Properties predicted by machine learning for known or invented materials (not calculations).

compound  functional  electron barrier [eV]
interface between iridium(111) and orthorhombic perovskite-type lanthanum gallate (120)  ML-r2SCAN+rVV10 with HSE06 band edges  2.9
interface between lanthanum(001) and scheelite-type calcium molybdate (001)  ML-r2SCAN+rVV10 with HSE06 band edges  0.4
Cu3Au(111) on LiCl(001) (rock salt structure)  ML-r2SCAN+rVV10 with HSE06 band edges  4.2
interface between platinum(111) and orthorhombic perovskite-type lanthanum gallate (100)  ML-r2SCAN+rVV10 with HSE06 band edges  2.7
Pb(001) on CaTiO3(001) (orthorhombic perovskite structure)  ML-r2SCAN+rVV10 with HSE06 band edges  0.3
interface between tantalum(110) and orthorhombic perovskite-type sodium tantalate (120)  ML-r2SCAN+rVV10 with HSE06 band edges  0.0
interface between titanium(0001) and Mg-terminated cubic perovskite-type potassium magnesium fluoride (001)  ML-r2SCAN+rVV10 with HSE06 band edges  3.1
Ir(001) on NaCl(110) (rock salt structure)  ML-r2SCAN+rVV10 with HSE06 band edges  2.9
interface between antimony(0001) and Sr-terminated orthorhombic perovskite-type strontium zirconate (101)  ML-r2SCAN+rVV10 with HSE06 band edges  3.1
interface between nickel(111) and spinel-type magnesium aluminate (001)  ML-r2SCAN+rVV10 with HSE06 band edges  3.3
interface between thallium(0001) and orthorhombic perovskite-type yttrium orthoaluminate (100)  ML-r2SCAN+rVV10 with HSE06 band edges  3.0
interface between nickel monoaluminide (110) and B-type pentoxide-type niobium pentoxide (111)  ML-r2SCAN+rVV10 with HSE06 band edges  0.4
Ni(111) on LaScO3(001) (orthorhombic perovskite structure)  ML-r2SCAN+rVV10 with HSE06 band edges  2.5
interface between tantalum(110) and wolframite-type indium tantalate (010)  ML-r2SCAN+rVV10 with HSE06 band edges  1.1
interface between bismuth(0001) and rock salt-type barium oxide (001)  ML-r2SCAN+rVV10 with HSE06 band edges  1.9
interface between potassium(110) and Ti-terminated tetragonal perovskite-type lead titanate (100)  ML-r2SCAN+rVV10 with HSE06 band edges  0.1